tetragonal TiAlN₂(001) [rock salt (100)] deposited on tetragonal CaWO₄(112), fit 3 was studied in ML-r²SCAN+rVV10 with HSE06 band edges (remark: this method failed a lab check), where its electron Schottky barrier equals 0.53 eV. Within ML-r²SCAN+U, Ca₂MnSnO₆ (P4/mmm) is found to have a hole effective mass mp* of 1.55 m0. Within ML-r²SCAN+rVV10 with HSE06 band edges, the RuO₂(110)/single-layer α-In₂Se₃ (tetrahedral In down) junction (remark: this method failed a lab check) is found to have an electron Schottky barrier of 0.96 eV. the SrO(001) (rock salt type)/In(101) interface was studied in ML-r²SCAN+rVV10 (remark: this method failed a lab check), where its separation work equals 0.72 J/m². Within ML-r²SCANh, ZrMn₃SnBi₂S₉ (Pm) (remark: without LO-TO splitting) is found to have a highest Γ-point phonon frequency of 330 cm^-1. Er₃Si₅ deposited on diamond(100) was studied in ML-r2SCAN, where its specific interface energy γi equals 3.60 J/m². Within ML-r²SCAN+rVV10, PtAg₂F₈ (P-1) (at 300 K) is found to have a lattice thermal conductivity κl in the absence of isotopic disorder of 1.56 W m⁻¹ K⁻¹. Within ML-r2SCAN, glassy P₂₂.₅Zn₁₀.₆O₆₆.₉ (remark: a learned potential made the glass) is found to have an ε(0) of 6.02. the Si₀.₇₁₈₇₅Ge₀.₂₁₈₇₅Sn₀.₀₆₂₅/Cd₀.₆₈₇₅Zn₀.₃₁₂₅S heterojunction, coherently strained to (001)-oriented ZnSe was studied in ML-HSE06 + SOC (remark: this method failed a lab check), where its Ev(Si₀.₇₁₈₇₅Ge₀.₂₁₈₇₅Sn₀.₀₆₂₅) - Ev(Zn₀.₃₁₂₅Cd₀.₆₈₇₅S) equals 1.54 eV. Within ML-PBEsol, HgPb2Sb2 (R-3m) is found to have a predicted Eg of 0.00 eV. amorphous Se61Al39 oxide was studied in an ML model of a learned potential, where its density (d) equals 3.32 g/cm³. A neutral Zr vacancy in Zr4AlC3 (P63/mmc) (Zr-rich) was studied in ML-r2SCAN, where its energy of formation equals 5.58 eV. glassy tantalum-tin-tellurium (8 at.% Ta, 5 at.% Sn and 87 at.% Te) was studied in ML-r²SCAN with HSE06's shift (remark: a learned potential made the glass; this method failed a lab check), where its predicted Tauc gap equals 0.51 eV. K₃Ba₂F₇ (I4/mmm) was studied in ML-r2SCAN, where its predicted Eg equals 6.24 eV. Within ML-r²SCAN with HSE06 band edges, Cs vacancy in Cs7RbLi4Sc4Sb8 (Ibam) (in the growth that favours it most) (remark: further charges may be stable) is found to have a defect formation energy E^f for a mid-gap Fermi level of 0.29 eV. Within an ML model of a dielectric-dependent hybrid + SOC, the PbSnO₃/Pb₀.₅Sr₀.₅SnO₃ heterojunction, coherently strained to (001)-oriented SrTiO₃ (remark: this method failed a lab check) is found to have an Ec(Sr₀.₅Pb₀.₅SnO₃) - Ec(PbSnO₃) of 0.23 eV. Within ML-r²SCAN with HSE06's shift, amorphous Si82Y18 oxynitride with 27% N (remark: a learned potential made the glass; this method failed a lab check) is found to have a predicted Tauc gap of 5.20 eV. The (105) surface of Nb₃Ni₄Ge₄ (Immm) was studied in ML-r2SCAN, where its WF equals 4.57 eV. Sc3Ti10Mo3 (P21/m) was studied in ML-r2SCAN, where its compression modulus equals 109 GPa. The (11-20) surface of Sr₂FeCuGe₂ (P-6m2) was studied in ML-r2SCAN, where its WF equals 3.34 eV. Within ML-HSE06, the (10-11) surface of BInO₃ (P6₃/mmc) (from the bulk band edges) is found to have an IP of 7.35 eV. Within ML-r²SCAN+rVV10 with HSE06 band edges, the IrO₂(110)/single-layer SnSe₂ junction (remark: this method failed a lab check) is found to have an electron Schottky barrier of 0.49 eV. Within ML-HSE06, Te at the F position (Te_F) in SrMgF₄ (Cmc2₁) (remark: further charges may be stable) is found to have a (1+/0) thermodynamic transition level above the valence band edge of 4.10 eV. Within ML-r2SCAN, OAg2SnP (P4/nmm) is found to have a plasma frequency of 4.54 eV.